Formula  Symmetry  Method  Speed of longitudinal sound waves [km/s]
monoclinic GaPt2GeSe8  C2/m  ML-DFT (r2SCAN)  3.26
tetragonal In5AgRh4  P4/mmm  ML-DFT (r2SCAN)  4.33
rhombohedral Sn8Mo6Y  R-3  ML-DFT (r2SCAN)  4.63
tetragonal NiAlNb4  P4/mmm  ML-DFT (r2SCAN)  5.79
tetragonal Pt2Ni3Co2V  I4/mmm  ML-DFT (r2SCAN)  5.35
Zn3Ni6B2PdRh3  Pm  ML-DFT (r2SCAN)  5.63
Ir5Ge3  C2/c  ML-DFT (r2SCAN)  4.60
trigonal Co8Nb3Hf  P-3  ML-DFT (r2SCAN)  5.36